Task: estimate the ML-r2SCAN meta-GGA result for Al3Cu2Ba (P6/mmm).
Answer: mean linear thermal expansion at 300 K 16.3 ppm/K

Q: What does ML-r²SCAN, quasi-harmonic to first order give for SnNi3O5 (Pca21)?
A: The mean linear thermal expansion at 300 K by r2SCAN is 8.2 10⁻⁶/K.